# ML estimates for real and hypothetical materials (not simulated directly)

Calculations on HfO2 with a SbCo overlayer, with 7 O/nm² at the interface with ML-r²SCAN (remark: a learned potential made the glass) yield an unrelaxed W_sep of 2.02 J/m^2.
Calculations on SiO2 with a LuSi overlayer with ML-r²SCAN (remark: a learned potential made the glass) yield an unrelaxed W_sep of 1.85 J/m^2.
With ML-r²SCAN, we obtain for crystalline Mo3PtN4 on amorphous ZrO2 with 4.5 O/nm² between them (remark: a learned potential made the glass) an unrelaxed W_sep of 3.66 J/m^2.
Calculations on Nb3Mo on amorphous HfO2 with ML-r²SCAN (remark: a learned potential made the glass) yield an unrelaxed W_sep of 3.03 J/m^2.
Calculations on ZrO2 with a crystalline Ir3Ti overlayer with ML-r²SCAN (remark: a learned potential made the glass) yield an unrelaxed W_sep of 3.15 J/m^2.
Calculations on HfO2 with a W3Be overlayer with ML-r²SCAN (remark: a learned potential made the glass) yield an unrelaxed W_sep of 3.04 J/m^2.
Calculations on HfO2 with a Ni3Al overlayer with ML-r²SCAN (remark: a learned potential made the glass) yield an unrelaxed W_sep of 2.07 J/m^2.
With ML-r²SCAN, we obtain for SiO2 with a Cu3Pt overlayer (remark: a learned potential made the glass) an unrelaxed W_sep of 0.54 J/m^2.
With ML-r²SCAN, we obtain for LuHf on amorphous ZrO2 (remark: a learned potential made the glass) an unrelaxed W_sep of 4.62 J/m^2.
With ML-r²SCAN, we obtain for HfO2 with a RhZr overlayer (remark: a learned potential made the glass) an unrelaxed W_sep of 3.22 J/m^2.
With ML-r²SCAN, we obtain for HfO2 with an IrLu overlayer (remark: a learned potential made the glass) an unrelaxed W_sep of 3.48 J/m^2.
With ML-r²SCAN, we obtain for HfO2 with a Mg3Ru overlayer (remark: a learned potential made the glass) an unrelaxed W_sep of 1.89 J/m^2.
Calculations on ZrO2 with a largely disordered Al3Mg overlayer, with 4.5 O/nm² at the interface with ML-r²SCAN (remark: a learned potential made the glass) yield an unrelaxed W_sep of 3.41 J/m^2.
Calculations on Ti3Ga on amorphous SiO2 with ML-r²SCAN (remark: a learned potential made the glass) yield an unrelaxed W_sep of 1.97 J/m^2.
Calculations on Al2O3 with a Cd3Pt overlayer, with 4.5 O/nm² at the interface with ML-r²SCAN (remark: a learned potential made the glass) yield an unrelaxed W_sep of 2.68 J/m^2.
Calculations on SiO2 with a Mg3Au overlayer with ML-r²SCAN (remark: a learned potential made the glass) yield an unrelaxed W_sep of 1.21 J/m^2.
Calculations on crystalline NbW on amorphous ZrO2 with 7 O/nm² between them with ML-r²SCAN (remark: a learned potential made the glass) yield an unrelaxed W_sep of 3.08 J/m^2.
With ML-r²SCAN, we obtain for Lu3Si on amorphous ZrO2 (remark: a learned potential made the glass) an unrelaxed W_sep of 4.55 J/m^2.
Calculations on Al2O3 with a Tc3Mo overlayer, with 7 O/nm² at the interface with ML-r²SCAN (remark: a learned potential made the glass) yield an unrelaxed W_sep of 1.99 J/m^2.
With ML-r²SCAN, we obtain for SiO2 with a Ru3Mo overlayer (remark: a learned potential made the glass) an unrelaxed W_sep of 1.09 J/m^2.
With ML-r²SCAN, we obtain for HfO2 with a largely disordered PdY overlayer, with 7 O/nm² at the interface (remark: a learned potential made the glass) an unrelaxed W_sep of 3.84 J/m^2.
With ML-r²SCAN, we obtain for HfSiO4 with a crystalline Ru overlayer (remark: a learned potential made the glass) an unrelaxed W_sep of 0.90 J/m^2.
Calculations on SiO2 with a ReCu overlayer with ML-r²SCAN (remark: a learned potential made the glass) yield an unrelaxed W_sep of 0.65 J/m^2.
With ML-r²SCAN, we obtain for Al2O3 with a crystalline Mo3TaN4 overlayer (remark: a learned potential made the glass) an unrelaxed W_sep of 1.60 J/m^2.
Calculations on ZrO2 with a crystalline Ni3Ir overlayer, with 4.5 O/nm² at the interface with ML-r²SCAN (remark: a learned potential made the glass) yield an unrelaxed W_sep of 2.17 J/m^2.
With ML-r²SCAN, we obtain for ZrO2 with an AuOs overlayer, with 7 O/nm² at the interface (remark: a learned potential made the glass) an unrelaxed W_sep of 2.37 J/m^2.
Calculations on Al2O3 with a crystalline V3TcC4 overlayer, with 4.5 O/nm² at the interface with ML-r²SCAN (remark: a learned potential made the glass) yield an unrelaxed W_sep of 2.24 J/m^2.
With ML-r²SCAN, we obtain for SiO2 with an Ir3Mg overlayer (remark: a learned potential made the glass) an unrelaxed W_sep of 1.31 J/m^2.
With ML-r²SCAN, we obtain for HfSiO4 with a Ta3Ti overlayer (remark: a learned potential made the glass) an unrelaxed W_sep of 2.63 J/m^2.
With ML-r²SCAN, we obtain for HfO2 with a largely disordered AlTi overlayer (remark: a learned potential made the glass) an unrelaxed W_sep of 3.09 J/m^2.
Calculations on Fe3Mg on amorphous Al2O3 with ML-r²SCAN (remark: a learned potential made the glass) yield an unrelaxed W_sep of 1.80 J/m^2.
Calculations on Ni3Ti on amorphous Al2O3 with 7 O/nm² between them with ML-r²SCAN (remark: a learned potential made the glass) yield an unrelaxed W_sep of 2.94 J/m^2.